Estimated by a model fitted to DFT

Q: What does ML-estimated HSE give for a nearest-neighbor N_i–Hf_Si pair in low quartz (SiO2)?
A: The binding energy of the complex for (Hf_Si–N_i)^{0} formed from Hf_Si^{0} + N_i^{0} (> 0 is attractive) is 0.42 eV.

Task: estimate the ML-HSE result for a defect pair of vanadium at an interstitial site and Mn at an interstitial site in cubic Y2O3 in Ia-3 (remark: shallow levels aren't counted).
Answer: charge-state transition level (1-/2-) referenced to the VBM 5.51 eV

Task: estimate the ML-predicted HSE result for C on N's site next to F on N's site in wurtzite GaN in P63mc.
Answer: binding energy of the complex for (C_N–F_N)^{1+} formed from C_N^{1-} + F_N^{2+} (> 0 is attractive) 1.12 eV

Task: estimate the estimated r²SCAN result for diffusion of Ge-site O via Ge vacancies in Ge (2- charge state).
Answer: migration barrier 1.22 eV

Q: What does estimated r²SCAN give for Hf migration by the interstitial mechanism in Sc2O3 in Ia-3 (bixbyite, charge +4)?
A: The migration barrier is 2.34 eV.

Task: estimate the ML-predicted r²SCAN result for interstitial Mn diffusion in ZnTe (3+ charge state).
Answer: migration barrier 0.86 eV

Q: What does surrogate r²SCAN give for Pt migration by the vacancy mechanism in ZrN in Fm-3m (rock-salt, on N's site, paired with a vacancy of N)?
A: The migration barrier is 3.89 eV.

Task: estimate the surrogate HSE result for a nearest-neighbor Na_i–Ag_Si pair in Si.
Answer: binding energy of the complex for Fermi level in the middle of the gap (> 0 is attractive) 0.57 eV

Task: estimate the ML-estimated HSE result for a nearest-neighbor Sc_Ti–Hf_Ti pair in rutile TiO2 (remark: shallow levels aren't counted).
Answer: charge-state transition level (0/1-) referenced to the VBM 0.33 eV

Task: estimate the ML-estimated HSE result for a nearest-neighbor K_i–F_i pair in monoclinic HfO2.
Answer: binding energy of the complex for Fermi level at the conduction band minimum (> 0 is attractive) 0.36 eV

Task: estimate the surrogate HSE result for a nearest-neighbor Be_i–Zr_Ga pair in β-Ga2O3 (remark: shallow levels aren't counted).
Answer: charge-state transition level (3+/1+) referenced to the VBM 3.6 eV

Task: estimate the ML-predicted HSE result for interstitial Au diffusion in InGaAs2 in P-4m2 (ordered zinc-blende, 1- charge state).
Answer: migration barrier 0.64 eV

Task: estimate the estimated r²SCAN result for Cu migration by the interstitial mechanism in ZrO2 in P21/c (monoclinic, charge 0).
Answer: migration barrier 1.81 eV

Q: What does ML-predicted HSE give for a nearest-neighbor Ca_Ga–Ag_In pair in InGaZnO4 in P2/m (ordered alloy phase)?
A: The binding energy of the complex for (Ag_In–Ca_Ga)^{1-} formed from Ag_In^{0} + Ca_Ga^{1-} (> 0 is attractive) is 0.28 eV.

Task: estimate the surrogate HSE result for interstitial Si diffusion in CdTe (neutral charge state).
Answer: migration barrier 0.53 eV

Task: estimate the ML-HSE result for a nearest-neighbor Co_i–S_C pair in diamond (C).
Answer: binding energy of the complex for neutral defects (> 0 is attractive) 2.08 eV

Q: What does ML-estimated HSE give for a nearest-neighbor Mn_i–F_O pair in bixbyite In2O3 (remark: shallow levels aren't counted)?
A: The charge-state transition level (4+/3+) referenced to the VBM is 0.91 eV.

Task: estimate the ML-estimated HSE result for a nearest-neighbor O_i–Li_i pair in AlN (remark: shallow levels aren't counted).
Answer: charge-state transition level (1+/1-) referenced to the VBM 2.58 eV

Q: What does ML-r²SCAN give for interstitial La diffusion in GaP (3+ charge state)?
A: The migration barrier is 1.45 eV.

Q: What does surrogate HSE give for a nearest-neighbor Fe_i–La_Al pair in α-Al2O3 in R-3c?
A: The binding energy of the complex for (La_Al–Fe_i)^{1-} formed from La_Al^{0} + Fe_i^{0} + e⁻ (> 0 is attractive) is 0.42 eV.

Task: estimate the ML-predicted r²SCAN result for interstitial Zn diffusion in Si3N4 in P63/m (β-phase, 2+ charge state).
Answer: migration barrier 0.06 eV

Task: estimate the ML-predicted HSE result for Cl on F's site next to interstitial C in CaF2 in Fm-3m (remark: shallow levels aren't counted).
Answer: charge-state transition level (4+/2+) referenced to the VBM 2.82 eV

Task: estimate the ML-HSE result for diffusion of C-site Mg via C vacancies in SiC in P63mc (4H, 2- charge state).
Answer: migration barrier 4.4 eV

Task: estimate the estimated HSE result for a nearest-neighbor Ti_Hf–C_Zr pair in HfZrO4 in Pc (ordered alloy phase) (remark: shallow levels aren't counted).
Answer: charge-state transition level (0/1-) referenced to the VBM 3.85 eV